Estimates, from a fitted model

# ML-estimated characteristic Debye temperature [K]
YB2C 725
Cu2Sn 289
Y2CoAl8 516
I4/mcm Ta5AlSn2 281
ScTeBi 205
ZrCo0.28Ir0.72Sb 311
NaLi3Tb3ZnF15 361
Sc2SnCu2 342
ZrMgRh 258
Mo2.06S2.7Se0.3 306
Ti0.7Zr4.3Pb3 233
K3In0.9Bi0.1Cl6 182
Sb2PdZr 237
Cd2Ru 245
Mg17In12 230
Ti3Al0.2Ga0.8 437